Surrogate-model predictions

According to ML-r²SCAN+rVV10, rhombohedral As(0001) on top of orthorhombic AuSn<sub>4</sub>(001) has a separation work of 0.53 J m-2.
According to ML-r²SCAN+rVV10, hexagonal Pt<sub>2</sub>Ge(10-10) on top of cubic CaO(100) (remark: this method failed a lab check: work of separation) has a separation work of 1.13 J m-2.
According to ML-r²SCAN+rVV10, tetragonal Ba<sub>2</sub>OTe(001) on top of tetragonal Ba<sub>2</sub>PbO<sub>4</sub>(001) has a separation work of 0.44 J m-2.
According to ML-r²SCAN+rVV10, Rh(111) on Zr-ended Zr2SnC(0001) (211 MAX structure) (remark: this method has passed no lab check, and failed one on pairs that react) has an ideal work of separation (W<sub>sep</sub>) of 5.44 J m-2.